Surrogate-model predictions

With ML-estimated HSE06 hybrid DFT, we obtain for interstitial Cr neighboring interstitial H in gallium(III) nitride (remark: shallow levels aren't counted) a transition level below conduction band (+3/+2) of 2.14 eV.
Calculations on Bi on C's site next to interstitial C in C [Fd-3m] with ML-predicted HSE06 hybrid DFT (remark: shallow levels aren't counted) yield a transition level below conduction band (-1/-2) of 0.11 eV.
With ML-estimated HSE06 hybrid DFT, we obtain for substitutional Sb neighboring interstitial Co in elemental silicon (remark: shallow levels aren't counted) a transition level below conduction band (+2/+1) of 0.4 eV.
With ML-predicted HSE06 hybrid DFT, we obtain for Ag incorporated on the Hf sublattice neighboring an O vacancy in monoclinic ordered Hf0.5Zr0.5O2 [Pc, no. 7] (ordered alloy) (remark: shallow levels aren't counted) a transition level below conduction band (+2/+1) of 5.1 eV.
Calculations on I incorporated on the O sublattice neighboring interstitial Cu in hexagonal lanthanum(III) oxide with ML-HSE06 hybrid DFT (remark: shallow levels aren't counted) yield a transition level below conduction band (0/-2) of 0.52 eV.
Calculations on C on In's site next to interstitial Cr in zinc-blende InP [F-43m] with surrogate HSE06 hybrid DFT (remark: shallow levels aren't counted) yield a transition level below conduction band (+3/+2) of 1.2 eV.
With ML-HSE06 hybrid DFT, we obtain for a Si-on-C antisite neighboring Zn incorporated on the Si sublattice in 4H-carborundum [P63mc, no. 186] (remark: shallow levels aren't counted) a transition level below conduction band (+1/0) of 2.44 eV.
Calculations on Ga on N's site next to a vacancy of O in Si2N2O [Cmc21] with ML-HSE06 hybrid DFT (remark: shallow levels aren't counted) yield a transition level below conduction band (-1/-2) of 1.49 eV.